Surrogate-model predictions

According to surrogate HSE06, As on O's site next to Sr on Hf's site in monoclinic HfO2 (P21/c) has an association energy for As_O⁺ + Sr_Hf²⁻ -> (As_O-Sr_Hf)⁻ (energy released on pairing) of 1.18 eV.
At the ML-HSE06 level, a nearest-neighbor Ga_Zr–Crᵢ pair in baddeleyite (ZrO₂) shows an association energy for Ga_Zr⁰ + Crᵢ³⁺ -> (Ga_Zr-Crᵢ)³⁺ (energy released on pairing) of 1 eV.
At the ML-predicted HSE06 level, Al on Si's site next to Sb on Si's site in 4H-SiC (P63mc) shows an association energy for neutral pair from neutral constituents (energy released on pairing) of 3.39 eV.
According to ML-HSE06, a nearest-neighbor Sn_Ga–Kᵢ pair in alpha-GaN has an association energy for Fermi energy at mid-gap (energy released on pairing) of -0.45 eV.